Machine-learning estimates, not calculations

2H-MoS2 in P63/mmc, W on Mo's site next to interstitial Fe | ML-DFT-HSE06 (remark: shallow levels aren't counted) | (+/2+) defect level above the top of the valence band: 0.37 eV
elemental silicon-I, substitutional Ti impurity neighboring a substitutional As impurity (Ti_Si–As_Si) | surrogate DFT-HSE06 | pairing energy for neutral defects (positive if bound): 0.27 eV
cubic yttrium sesquioxide in Ia-3, No. 206, Sn on the Y site neighboring S on the O site (Sn_Y–S_O) | ML-estimated DFT-HSE06 | pairing energy for S_O[4+] + Sn_Y[+] -> (S_O-Sn_Y)[5+] (positive if bound): -0.57 eV
zircon-type hafnium(IV) silicate, Y on the Hf site neighboring Ge on the Si site (Y_Hf–Ge_Si) | ML-DFT-HSE06 | pairing energy for Ge_Si[0] + Y_Hf[−] -> (Ge_Si-Y_Hf)[−] (positive if bound): 0 eV
monoclinic ZrO2 in P21/c, Sc on Zr's site next to Se on O's site | estimated DFT-HSE06 (remark: shallow levels aren't counted) | (3+/4+) defect level below the bottom of the conduction band: 4.97 eV
β-gallium sesquioxide, interstitial vanadium neighboring a missing O atom | ML-DFT-HSE06 (remark: shallow levels aren't counted) | (2+/4+) defect level above the top of the valence band: 2.07 eV
scandium sesquioxide (Sc2O3) in Ia-3, No. 206, Sc-vacancy-assisted migration of Sc-site Nb, bixbyite, charge state -2 | ML-estimated DFT-r2SCAN | migration barrier: 3.23 eV
zincblende gallium monoarsenide, interstitial Fe neighboring N on the As site (Fe_i–N_As) | ML-predicted DFT-HSE06 (remark: shallow levels aren't counted) | (0/+) defect level above the top of the valence band: 0.72 eV
monoclinic hafnium(IV) oxide, Sc on the Hf site neighboring K on the Hf site (Sc_Hf–K_Hf) | ML-DFT-HSE06 | pairing energy for K_Hf[−] + Sc_Hf[−] -> (K_Hf-Sc_Hf)[2−] (positive if bound): 0.49 eV
wurtzite gallium mononitride, N self-interstitial neighboring N on the Ga site (N_i–N_Ga) | ML-estimated DFT-HSE06 | pairing energy for N_Ga[0] + N_i[+] -> (N_Ga-N_i)[+] (positive if bound): 3.38 eV
3C-carborundum in F-43m, No. 216, interstitial Cu neighboring N on the C site (Cu_i–N_C) | surrogate DFT-HSE06 (remark: shallow levels aren't counted) | (0/2+) defect level above the top of the valence band: 1.5 eV
diamond-cubic Ge in Fd-3m, Al on Ge's site next to interstitial N | ML-predicted DFT-HSE06 (remark: shallow levels aren't counted) | acceptor ionization energy (−/0): 0.72 eV
cubic diamond (carbon), substitutional Ti impurity neighboring a substitutional Ti impurity (Ti_C–Ti_C) | estimated DFT-HSE06 | pairing energy for neutral defects (positive if bound): -0.25 eV
zinc monoxide (ZnO) in P63mc, No. 186, migration of the Mo interstitial, wurtzite, charge state +4 | ML-predicted DFT-r2SCAN | migration barrier: 1.35 eV
sapphire (aluminum(III) oxide), S on the O site neighboring La on the Al site (S_O–La_Al) | ML-predicted DFT-HSE06 (remark: shallow levels aren't counted) | (0/+) defect level above the top of the valence band: 2.14 eV
elemental ruthenium (Ru) in P63/mmc, No. 194, Ru-vacancy-assisted migration of Ru-site P, hcp | estimated DFT-r2SCAN | migration barrier: 1.76 eV